Estimates for ideal, clean interfaces

estimated r2SCAN+rVV10 gives Ti(0001) on MgF2(100) (rutile structure) (remark: this method failed a lab check: a work of adhesion's change between two substrates) a work of separation of 0.98 J/m².

estimated r2SCAN+rVV10 predicts that a NbAs2(001)/Ti2N(110) stack has a work of separation of 4.46 J/m².

estimated r2SCAN+rVV10 gives F-43m ZrCoBi(100) on Fm-3m CaSe(100) a work of separation of 1.53 J/m².

estimated r2SCAN+rVV10 predicts that a Co2B(110)/α-W(110) stack has a work of separation of 5.53 J/m².

estimated r2SCAN+rVV10 gives a Be(10-11)/Ge2As2Te5(0001) stack (remark: this method failed a lab check: work of separation) a work of separation of 1.07 J/m².

estimated r2SCAN+rVV10 predicts that P63/mmc Ta4AlC3(0001) on Fm-3m Th(110) has a work of separation of 3.22 J/m².

estimated r2SCAN+rVV10 gives a BaAg5(0001)/Be(0001) stack a work of separation of 2.25 J/m².

estimated r2SCAN+rVV10 gives a GaSe(0001) (P6_3/mmc)/InGaSb2(001) [zincblende (100)] stack a work of separation of 0.21 J/m².

estimated r2SCAN+rVV10 gives an Ag3Sn(100)/ErMg(111) stack a work of separation of 2.32 J/m².

estimated r2SCAN+rVV10 predicts that a Co2Al9(101)/TaBO4(100) stack (remark: this method failed a lab check: work of separation) has a work of separation of 1.71 J/m².

estimated r2SCAN+rVV10 predicts that a Cu2ZnGeSe4(001)/Bi2TeO6(010) stack has a work of separation of 0.82 J/m².

estimated r2SCAN+rVV10 predicts that Os(0001) on Ti2N(101) (anti-rutile structure) (remark: this method has passed no lab check, and failed one on pairs that react) has a work of separation of 4.03 J/m².

estimated r2SCAN+rVV10 predicts that the C(001) (diamond type)–La(001) interface (remark: this method failed its lab check) has a work of separation of 3 J/m².

estimated r2SCAN+rVV10 predicts that a V3Si(100)/Rh(111) stack has a work of separation of 5.65 J/m².

estimated r2SCAN+rVV10 predicts that an AgGaTe2(101)/BaF2(110) stack has a work of separation of 0.24 J/m².

estimated r2SCAN+rVV10 gives P6/mmm LaGa2(0001) on I4/mmm Cs2HgO2(101) (remark: this method failed a lab check: work of separation) a work of separation of 1.97 J/m².

estimated r2SCAN+rVV10 gives the scheelite-type CaWO4(112)–Bi(0001) interface (remark: this method failed a lab check: a work of adhesion's change between two substrates) a work of separation of 0.36 J/m².

estimated r2SCAN+rVV10 predicts that a cubic CdSe(100)/Ag3AsS3(11-20) stack has a work of separation of 0.73 J/m².

estimated r2SCAN+rVV10 predicts that a PdCu3(100)/Pt2Ge3(100) stack has a work of separation of 2.87 J/m².

estimated r2SCAN+rVV10 predicts that an InGa3N4(010) [wurtzite (11-20)]/perovskite CaSnO3(010) stack has a work of separation of 2.91 J/m².

estimated r2SCAN+rVV10 predicts that a Ba2ZrO4(001)/Mg3NF3(100) stack has a work of separation of 2.09 J/m².

estimated r2SCAN+rVV10 gives Fd-3m LuIr2(111) on C2/m MnPS3(001) (remark: this method failed a lab check: work of separation) a work of separation of 1.86 J/m².

estimated r2SCAN+rVV10 predicts that a Pt(111)/Ta2C(0001) stack has a work of separation of 6.17 J/m².

estimated r2SCAN+rVV10 gives a TiC(100)/Sr2Nb5O9(001) stack a work of separation of 2.38 J/m².

estimated r2SCAN+rVV10 predicts that the WSi-ended W5Si3-type W5Si3(110)–Ag(001) interface (remark: this method has passed no lab check, and failed one on pairs that react) has a work of separation of 2.77 J/m².

estimated r2SCAN+rVV10 predicts that a hexagonal BN(0001)/Sc2Si2O7(110) stack has a work of separation of 0.31 J/m².

estimated r2SCAN+rVV10 gives a TiGa3(001)/AlTi4N3(0001) stack a work of separation of 4.52 J/m².

estimated r2SCAN+rVV10 gives a Ti2O(10-10)/InF3(11-20) stack (remark: this method failed a lab check: work of separation) a work of separation of 4.07 J/m².

estimated r2SCAN+rVV10 gives an Au(111)/AlGaAs2(112) [zincblende (110)] stack (remark: this method failed a lab check: work of separation) a work of separation of 1.19 J/m².

estimated r2SCAN+rVV10 gives a LaSeF(10-12)/Ca3PN(110) stack a work of separation of 1.36 J/m².

estimated r2SCAN+rVV10 gives a Re(0001)/IrSi(011) stack a work of separation of 3.94 J/m².

estimated r2SCAN+rVV10 predicts that a CaCl2(100)/RbSmS2(11-20) stack has a work of separation of 0.49 J/m².